Rb2SnAs2 [Ibam], (010) surface by ML-DFT (r2SCAN) -> E_vac − E_VBM 2.92 eV
Sc3YO6 [R-3], (21-34) surface by ML-DFT (r2SCAN) -> E_vac − E_VBM 5.14 eV
BaSnO2(001) [P2_1/c, monoclinic] by ML-r2SCAN+rVV10 -> E_vac − E_VBM 3.54 eV
ZrSn(BO3)2(01-12) [R-3, rhombohedral] by ML-r2SCAN+U -> E_vac − E_VBM 6.66 eV
RaTiO3(103) [P4mm, tetragonal] by ML-DFT (r2SCAN) -> E_vac − E_VBM 5.64 eV
ZnHfP2(110) [I-42d, tetragonal] by ML-r2SCAN+rVV10 -> E_vac − E_VBM 5.38 eV
NiGe2F6 [Pa-3], (201) surface by ML-DFT (r2SCAN) -> E_vac − E_VBM 7.14 eV
TlKF2(101) [Pnma, orthorhombic] by ML-DFT (r2SCAN) -> E_vac − E_VBM 5.18 eV
Li2CaS2 [P-3m1], (10-10) surface by ML-r2SCAN+rVV10 -> E_vac − E_VBM 4.61 eV
KLa(CN2)2(101) [I422, tetragonal] by ML-DFT (r2SCAN) -> E_vac − E_VBM 4.74 eV
Be3MoN4(010) [Pmn2_1, orthorhombic] by ML-DFT (r2SCAN) -> E_vac − E_VBM 6.21 eV
Cu4ZrTe4 [P-43m], (110) surface by ML-r2SCAN+rVV10 -> E_vac − E_VBM 4.85 eV
CsBa26HTe26 [Fm-3m], (311) surface by ML-DFT (r2SCAN) -> E_vac − E_VBM 3.99 eV
TiInGa3Sn5F25 [C2/m], (510) surface by ML-DFT (r2SCAN) -> E_vac − E_VBM 6.22 eV
InAlSeS2 [Cc], (010) surface by ML-DFT (r2SCAN) -> E_vac − E_VBM 6.34 eV
TeS [P3121], (10-10) surface by ML-r2SCAN+rVV10 -> E_vac − E_VBM 5.23 eV